Estimates for ideal, clean interfaces

estimated r2SCAN+rVV10 predicts that R-3m Bi2Te3(0001) on P63/mmc Na3P(0001) has a separation work of 0.5 J/m2.